Machine-learning estimates for materials that may not exist (not simulated directly):

Formula & Symmetry & System & Method & Remark & Result \\
\hline
ZnTe(110) [F-43m]/CuPN$_2$(101) [I-42d] interface & - & - & ML-r²SCAN+rVV10 & this method failed a lab check & W$_{sep}$ 1.10 J/m2 \\
BaPtSi & No. 198 & - & ML-DFT-r2SCAN & - & bulk modulus B$_0$ 81 GPa \\
Pd$_8$Te & No. 139 & - & ML-r²SCAN+rVV10 & - & formation energy -0.12 eV per atom \\
Cu5Rh6Al & Immm & - & ML-DFT-r2SCAN & - & plasma frequency 4.77 eV \\
CuZn(110) on HfSiO4(101) (zircon structure) & - & - & ML-r²SCAN+rVV10 & this method failed a lab check & W$_{sep}$ 1.11 J/m2 \\
Ba$_3$Fe$_{15}$Mn$_2$O$_{23}$ & No. 8 & - & ML-r²SCAN+U & - & electron effective mass 8.7 m₀ \\
Al$_8$AsP$_7$ & No. 216 & - & ML-DFT-HSE06 & - & predicted bandgap energy 2.16 eV \\
glassy 66.7SnO$_2$·20.7Ga$_2$O$_3$·12.7Ta$_2$O$_5$ & - & - & ML-r²SCAN+rVV10 & a learned potential made the glass & elastic modulus (E) 121 GPa \\
(0001)-oriented Cu$_4$GeZr surface & No. 164 & - & an ML model of the study of adsorption in HSE06+D4 (starting from r²SCAN's structures) & - & HSE06-D4 E$_{ad}$ of F -0.63 eV \\
Li3Al3SiPb2S12 & P1 & (100) surface & ML-r²SCAN+rVV10 & - & surface energy γ 0.47 J/m2 \\
CuK$_2$Se$_4$V & No. 70 & selenium vacancy, defect formation energy minimized over growth conditions & ML-r²SCAN+rVV10 with HSE06 band edges & further charges may be stable & midgap formation energy 2.16 eV \\
Au3Cu on diamond(111) & - & - & ML-DFT-r2SCAN & - & specific interface energy γ$_i$ 4.02 J/m2 \\
CaCdO$_4$Pb & No. 91 & - & ML-r²SCAN+rVV10 & - & modulus of elasticity in shear 36.5 GPa \\
P63/mmc AuSn(10-11) on P21/c La2SiO5(100) & - & - & ML-r²SCAN+rVV10 with HSE06 band edges & this method failed a lab check & n-SBH 2.88 eV \\
As$_3$Au$_4$Bi & No. 215 & - & ML-r²SCAN+rVV10 & - & α$_V$/3 at room temperature 9.8 ×10⁻⁶ K⁻¹ \\
(001)-oriented Be$_3$P$_4$Sr surface & No. 14 & from the bulk band edges & ML-r²SCAN+rVV10 & - & valence band maximum below the vacuum level 3.93 eV \\